Predictions of a model fitted to DFT for materials that may not exist (not first-principles results).

amorphous Co56B22Te13Mg9 oxide / ML-r²SCAN+rVV10 (remark: a learned potential made the glass) / Young's modulus E 77 GPa
Cr2HK2O10P (space group #2) / ML-HSE06 / predicted energy band gap 3.98 eV
Si21As5Te48Se26 glass (at.%) / an ML model of a learned potential / mass density 4.28 g cm⁻³
Ba2MgN3Sm (space group #11) / ML-r2SCAN / G-modulus 27.4 GPa